Machine-learning estimates for real and hypothetical materials:

Mo(110)/ML PbI₂ by ML-r²SCAN+rVV10 -> unrelaxed work of separation 2.1 J/m²
Mg(101̄0)/ML GaS by ML-r²SCAN+rVV10 -> unrelaxed work of separation 0.3 J/m²
Ti₂CCl₂/ML BiOBr by ML-r²SCAN+rVV10 -> unrelaxed work of separation 0.2 J/m²
monolayer MoSSe (Se side down) on PdBi2 by ML-r²SCAN+rVV10 -> unrelaxed work of separation 0.4 J/m²
Y(101̄0)/ML WSSe (Se side down) by ML-r²SCAN+rVV10 -> unrelaxed work of separation 1.4 J/m²
Zr(0001)/ML α-In₂Se₃ (tetrahedral In down) by ML-r²SCAN+rVV10 -> unrelaxed work of separation 5.8 J/m²
IrTe₂/ML WSSe (Se side down) by ML-r²SCAN+rVV10 -> unrelaxed work of separation 0.3 J/m²
ZrC(100)/ML HfSe₂ by ML-r²SCAN+rVV10 -> unrelaxed work of separation 0.7 J/m²
Mo(111)/ML ZrS₃ by ML-r²SCAN+rVV10 -> unrelaxed work of separation 5.2 J/m²
VSe₂/ML MoS₂ by ML-r²SCAN+rVV10 -> unrelaxed work of separation 0.3 J/m²
monolayer MoTe2 on Zn(0001) by ML-r²SCAN+rVV10 -> unrelaxed work of separation 0.5 J/m²
RhTe₂/ML InSe by ML-r²SCAN+rVV10 -> unrelaxed work of separation 0.3 J/m²